Rough figures, taken from calculations and perturbed at random

zinc-blende ZnSe (space group F-43m), antimony diffusing interstitially, charge state +3
functional: approximate r2SCAN
3D migration energy barrier E_m: 0.12 eV

La2O3 (space group P-3m1), B migration by the interstitial mechanism, hexagonal, charge +3
functional: approximate HSE06
remark: The lowest form's or the saddle's largest moves, in the smaller cell and then in HSE06, add up to over 0.8 Å, so HSE06's value is less sure
(0 0 1) in-plane migration barrier: 1.58 eV

bixbyite indium(III) oxide (space group Ia-3), beryllium diffusing interstitially, charge state +2
functional: approximate HSE06
3D migration energy barrier E_m: 1.77 eV

GaSb (space group F-43m), Sn migration by the interstitial mechanism, zinc-blende, charge +2
functional: approximate r2SCAN
3D migration energy barrier E_m: 1.78 eV

fluorite-type cobalt disilicide (space group Fm-3m), vacancy-assisted diffusion of substitutional boron on silicon sites
functional: approximate r2SCAN
3D migration energy barrier E_m: 1.36 eV